{"compound": "La5GaSn3Ru2", "space_group": "I4/mcm", "method": "ML-r2SCAN", "absorption cross section per unit volume of a small sphere in water from 700 to 1350 nm [μm²/μm³]": 5.33}
{"compound": "La4AlZn2Ga", "space_group": "R3m", "method": "ML-r2SCAN+rVV10", "absorption cross section per unit volume of a small sphere in water from 700 to 1350 nm [μm²/μm³]": 4.02}
{"compound": "CaHf4Ti3Zn2Co6", "space_group": "Fm-3m", "method": "ML-r2SCAN", "absorption cross section per unit volume of a small sphere in water from 700 to 1350 nm [μm²/μm³]": 4.87}
{"compound": "SnPd8Sb2", "space_group": "#12", "method": "ML-r2SCAN", "absorption cross section per unit volume of a small sphere in water from 700 to 1350 nm [μm²/μm³]": 5.40}